Learned estimates of DFT results for known or invented materials (not calculations).

Compound & Space group & Case & Functional & Remark & Result \\
\hline
Ga1 Ni1 Sc1 Y1 & F-43m & neutral V_Ga center, Ga-rich & ML-r²SCAN & - & defect formation energy 1.45 eV \\
Al1 O3 S3 Y3 & P-1 & at 300 K & ML-r²SCAN & - & isotopically pure lattice thermal conductivity 4.2 W/(m K) \\
CuAu(101) on LaGaO3(100) (orthorhombic perovskite structure) & - & - & ML-r²SCAN+rVV10 with HSE06 band edges & - & electron barrier 2.30 eV \\
Cl4 Er4 Os1 & C2/c & (010) facet & ML-r²SCAN & - & surface energy 0.36 J/m2 \\
face-centered cubic Rh & - & dilute Sc solute & ML-r²SCAN & - & heat of solution from its element -2.36 eV \\
Ga1 In4 Sn1 & C2/m & - & ML-r²SCAN & - & energy of formation 0.07 eV/atom \\
Ir2 Zn3 & Immm & - & ML-r²SCAN, from the Fermi surface & - & mean plasma frequency 5.16 eV \\
TiAl on H-terminated diamond(111) & - & - & ML-r²SCAN & - & interface energy 0.84 J/m² \\
Ni(001) on Ga2O3(11−20) (corundum structure) & - & - & ML-r²SCAN+rVV10 with HSE06 band edges & - & electron barrier 0.88 eV \\
Ni3Au deposited on a-ZrO2, interfacial oxygen 7 nm⁻² & - & - & ML-r²SCAN & a learned potential made the glass; this method failed a lab check & effective work function 5.54 eV \\
Sm6MgGe2S14 & P21/c & - & ML-DD-RSH-CAM & 4f levels left out & estimated band gap 3.22 eV \\
rhombohedral Bi2GeTe4(0001)/β-YSF(0001) heterojunction & - & - & ML-r²SCAN+rVV10 with HSE06 band edges & - & valence offset (film less substrate) 1.40 eV \\
P-421m AgYTe2(001) on I-42d AgInSe2(103) & - & - & ML-r²SCAN+rVV10 & this method failed a lab check & work of separation 0.68 J/m² \\
MgPtAu4Sc2O8 & C2/m & - & ML-r²SCAN & - & bulk modulus 149 GPa \\
Ba2SrLi6HfTi2S12 & Cm & - & ML-HSE & - & electronic permittivity 5.14 \\
AgGa5Te8 & C2 & (210) surface & ML-r²SCAN+rVV10 & - & ionization energy 5.30 eV \\